Predictions of a model fitted to DFT for known or invented materials (not first-principles results):

Calculations on La6Y2In2Pd25Pt6 [C2/m] with ML-r2SCAN meta-GGA yield an E_f of -0.77 eV per atom.
With ML-r2SCAN+rVV10, we obtain for amorphous W70As23Si7 (remark: a learned potential made the glass) a mass density of 14.89 g cm⁻³.
Calculations on a N-for-O substitution (N_O) in KNaCd3O4 [Cm] with ML-r2SCAN with HSE06 band edges (remark: further charges may be stable) yield a transition level ε(0/1−) measured from the VBM of 1.77 eV.
Calculations on Y3CuO5 [C2/m] with ML-r2SCAN meta-GGA (remark: without LO-TO splitting) yield a top zone-centre optical mode of 674 cm⁻¹.
With ML-HSE06 hybrid DFT, we obtain for HfZn3In4Ir6Pd5 [R3m] a predicted VBM–CBM gap of 0.00 eV.
With ML-r2SCAN meta-GGA, we obtain for Y2TiMnSi12 [Pbam] an E_f of -0.31 eV per atom.
Calculations on the (01-2) surface of Rh7Ge12 [P-1] with ML-r2SCAN meta-GGA yield a work function Φ of 4.59 eV.
With ML-r2SCAN meta-GGA, we obtain for In3Ga2Ag2Ge7 [Cmm2] a plasma frequency of 3.45 eV.